ML-BEEF-vdW, on RPBE's structures gives the (001) surface of BaPtGe2 [Pmmn] an energy of adsorption Ead of carbon at the BEEF-vdW level of 4.0 eV.

an ML model of the study of adsorption in HSE06 (starting from r2SCAN's structures) gives the (010) surface of MgTcRuB2 [Pmc21] a HSE06 adsorption energy of OH of -1.5 eV.

ML-RPBE predicts that the (100) surface plane of CaPt3P [#107] has an adsorption energy of atomic oxygen at the GGA-RPBE level of -0.1 eV.

an ML model of the study of adsorption in HSE06 (starting from r2SCAN's structures) predicts that the (001) surface plane of BeRuWO6 [#18] has a DFT-HSE06 adsorption energy of atomic oxygen of 3.1 eV.

ML-RPBE gives the (001) surface of SnSe [Pnma] a ΔE_ads(HCOO) at the RPBE level of -0.1 eV.

ML-RPBE predicts that the (221) surface plane of LaSb [#225] has a ΔE_ads(OH) at the RPBE level of -0.8 eV.

ML-r2SCAN meta-GGA gives the (112) surface plane of AcMg2Si2 [#123] an energy of adsorption of HCOO (r²SCAN meta-GGA) of -3.3 eV.

ML-r2SCAN meta-GGA predicts that the (301) surface plane of ThNi8 [#139] has a r²SCAN adsorption energy of O of -1.2 eV.

ML-RPBE predicts that the (100) surface of Ta4WSi3 [I4/mcm] has a ΔE_ads(OH) at the RPBE level of -1.5 eV.

an ML model of the study of adsorption in HSE06 (starting from r2SCAN's structures) predicts that the (01-15) surface plane of Ca2MgZn3P4 [#164] has a HSE06 adsorption energy of NH3 of -0.8 eV.

ML-r2SCAN meta-GGA gives the (100) surface plane of Ti15Si6Ge10P3 [#64] a r²SCAN adsorption energy of O of -1.5 eV.

ML-r2SCAN meta-GGA gives the (001) surface of Mg3Pt6AuGa2 [I4/mmm] a r²SCAN adsorption energy of S of -0.8 eV.